Neural-network predictions for known or invented materials:

Q: What does an ML model of an optimally tuned hybrid with spin-orbit coupling give for Ni$_2$Sn$_3$O$_8$ (space group P6$_3$mc)?
A: The predicted band gap is 3.42 eV.